Surrogate-model predictions

Compound & Method & Remark & Work of separation [J/m²] \\
\hline
bcc Cr(100) on orthorhombic TiSi(110) & surrogate r2SCAN+rVV10 & - & 3.1 \\
β-Mo2N(101) on cubic CdF2(111) & surrogate r2SCAN+rVV10 & this method failed a lab check: work of separation & 1.8 \\
I4/m Nb5Se4(110) on Pm-3m YbPd(110) & surrogate r2SCAN+rVV10 & - & 1.4 \\
P6/mmm YSi2(11-20) on P4/mmm CuAu(110) & surrogate r2SCAN+rVV10 & - & 2.2 \\
hexagonal NbB2(10-11) on tetragonal Mo3B2(110) & surrogate r2SCAN+rVV10 & - & 5.3 \\
trigonal Ni2In3(10-10) on cubic YZn(111) & surrogate r2SCAN+rVV10 & - & 3 \\
orthorhombic NiSi(001) on hexagonal AlN(11-20) & surrogate r2SCAN+rVV10 & this method failed a lab check: work of separation & 2.5 \\
tetragonal Sr2TiO4(001) on rhombohedral NaHoS2(10-14) & surrogate r2SCAN+rVV10 & - & 1.4 \\
Cmcm ScGe(010) on C2/m NbTe2(20-1) & surrogate r2SCAN+rVV10 & - & 1.2 \\
hexagonal NbAu2(11-20) on pyroxene-type BiGaO3(001) & surrogate r2SCAN+rVV10 & this method failed a lab check: work of separation & 1.3 \\
hexagonal ScB2(0001) on cubic Rb2TeCl6(111) & surrogate r2SCAN+rVV10 & this method failed a lab check: work of separation & 2.7 \\
cubic YbHg(110) on trigonal CaSb2O6(10-11) & surrogate r2SCAN+rVV10 & this method failed a lab check: work of separation & 3.1 \\